Estimated by a model fitted to DFT

| compound | theory | remark | work of separation W_sep [J/m2] |
|---|---|---|---|
| Fm-3m TiN(100) on P63/mmc MoTe2(0001) | ML-r2SCAN+rVV10 | this method failed a lab check: work of separation | 0.74 |